Estimates, from a fitted model

Importantly, the ML-estimated elastic stiffness constant C13 of hexagonal F2 (space group #194) is 2.98 GPa.